Values estimated by a neural network for known or invented materials (not simulated directly):

## Pd (Fm-3m), dilute Rh solute
ML-r²SCAN results
solution enthalpy referenced to the pure solute element: 0.22 eV